Compound & Symmetry & Theory & E$_{surf}$ [J/m^2] \\
\hline
(11$\bar{2}$3)-oriented Be$_2$CaCl$_6$ surface & P$\bar{3}$1m & ML-r2SCAN+rVV10 & 0.3 \\
(211)-oriented Al$_6$Ba$_4$O$_{12}$S surface & I$\bar{4}$3m & ML-r²SCAN & 1.3 \\